{"formula": "Pt with Ir in solid solution (750 K)", "xc": "ML-r2SCAN meta-GGA", "segregation free energy at grain boundaries (ΔF_seg) [eV]": 0.05}
{"formula": "Mo with Mg in solid solution (500 K)", "xc": "ML-r2SCAN meta-GGA", "segregation free energy at grain boundaries (ΔF_seg) [eV]": -0.54}
{"formula": "Ru with Cr in solid solution (850 K)", "xc": "ML-r2SCAN meta-GGA", "segregation free energy at grain boundaries (ΔF_seg) [eV]": -0.18}
{"formula": "Ni with Si in solid solution (550 K)", "xc": "ML-r2SCAN meta-GGA", "segregation free energy at grain boundaries (ΔF_seg) [eV]": -0.41}
{"formula": "Ag with I in solid solution (650 K)", "xc": "ML-r2SCAN meta-GGA", "segregation free energy at grain boundaries (ΔF_seg) [eV]": -0.62}
{"formula": "Ir with In in solid solution (550 K)", "xc": "ML-r2SCAN meta-GGA", "segregation free energy at grain boundaries (ΔF_seg) [eV]": -0.80}
{"formula": "Ta with F in solid solution (850 K)", "xc": "ML-r2SCAN meta-GGA", "segregation free energy at grain boundaries (ΔF_seg) [eV]": -1.37}
{"formula": "Zr in Ir at 550 K", "xc": "ML-r2SCAN meta-GGA", "segregation free energy at grain boundaries (ΔF_seg) [eV]": -0.78}